Estimates, from a fitted model

For each compound: ML-estimated Debye temperature [kelvins]; ML-estimated linear coefficient of thermal expansion [×10⁻⁶ K⁻¹]; ML-estimated highest phonon frequency [cm⁻¹]; ML-estimated average atomic volume [Å³]; ML-estimated thermal conductivity [W m⁻¹ K⁻¹]
Li0.276TaCu0.024S2 (lithium tantalum copper sulfide) | 259 13 453 18.43 2.85
Er6ZnTe2 (erbium zinc telluride) | 210 13 173 26.9 3.19
CaSr2As2 (calcium strontium arsenide) | 242 16 191 31.0 1.89
LuNi3Si9 (lutetium nickel silicide) | 544 9 436 14.57 23.0
TaSe0.6S1.4 | 220 11 389 20.2 9.8
Zr-Al-Ru compound ZrAlRu (F-43m, No. 216) | 359 9 369 16.81 9.8
LaGePd (I4_1md, No. 109) | 229 13 210 22.5 5.0
Mo4Ga20.4S0.6 (molybdenum gallium sulfide) | 270 13 332 17.86 4.54
Ti4Pd2O (titanium palladium oxide) | 312 11 462 14.12 2.93
H4W2Se8 | 149 23 1595 21.9 2.16
ScRu4Sb12 (scandium ruthenium antimonide) | 275 10 255 22.8 2.15
BeNiRuSb2 (beryllium nickel ruthenium antimonide) | 303 11 433 16.03 15.3
Ga2Sn2O7 (gallium tin oxide) | 519 6.3 849 11.23 6.9
Li-La compound LiLa2 | 163 15 212 33.0 10.4
Zn0.98Sb0.02 | 328 27 184 15.47 80
MnGe2Sn | 292 18 239 18.12 10.7